Surrogate-model predictions

4H-SiC, complex of the Mn interstitial and B incorporated on the C sublattice
functional: ML-HSE06
remark: shallow levels aren't counted
transition level above valence band (0/-1): 2.86 eV

β-Ga2O3 (C2/m), B on Ga's site next to C on Ga's site
functional: ML-estimated HSE06
remark: shallow levels aren't counted
transition level above valence band (+3/+2): 0.08 eV

Ga1 N1, complex of the O interstitial and Sr incorporated on the Ga sublattice
functional: ML-predicted HSE06
remark: shallow levels aren't counted
transition level above valence band (0/-1): 1.15 eV

wurtzite AlN (P63mc), Hf on Al's site next to Lu on Al's site
functional: estimated HSE06
remark: shallow levels aren't counted
transition level above valence band (0/-1): 5.15 eV

beta-Si3N4 (P63/m), C on Si's site next to I on N's site
functional: ML-predicted HSE06
remark: shallow levels aren't counted
transition level above valence band (+1/0): 2.6 eV

alpha-quartz SiO₂ (P3₂21), complex of the H interstitial and Li incorporated on the Si sublattice
functional: ML-HSE06
remark: shallow levels aren't counted
transition level above valence band (+2/+1): 0.24 eV

InGaZnO4 (P2/m), Mg on Ga's site next to P on O's site, an ordered alloy
functional: ML-HSE06
remark: shallow levels aren't counted
transition level above valence band (0/-1): 2.41 eV

monoclinic HfO2 (P21/c), Sn on Hf's site next to interstitial N
functional: ML-estimated HSE06
remark: shallow levels aren't counted
transition level above valence band (+3/+2): 1.19 eV